crystal & symmetry & theory & remark & top zone-centre optical mode [cm^-1] \\
\hline
Sr2BiGaTe5 & Cmc21, no. 36 & ML-r²SCAN+rVV10 & without LO-TO splitting & 226 \\
Rb4Tl4Fe3CoO12 & P2/m, no. 10 & ML-r²SCAN+U & without LO-TO splitting & 659 \\
AcErO3 & Pnma, no. 62 & ML-r²SCAN & without LO-TO splitting & 636 \\
SnGeO3 & P2/c, no. 13 & ML-r²SCAN & without LO-TO splitting & 857 \\